Q: What does ML-r2SCAN give for triclinic Ca8Si2Ni3Pd3 (No. 2)?
A: The spectral position of the reflectivity minimum is 479 nm.

Task: estimate the ML-HSE06 result for monoclinic CsKLi2SiTe4 (No. 14).
Answer: predicted direct gap Eg^dir 2.20 eV